Values estimated by a neural network for real and hypothetical materials (not calculations).

With ML-DFT (r2SCAN), we obtain for monoclinic InNi₂Sc₂ (space group Cm) a reflectance (650 nm) of 53.6 %. With ML-r²SCAN+rVV10, we obtain for trigonal Sr₃Te₂Se (space group P3̄m1) a distance to the next valence band of 0.000 eV.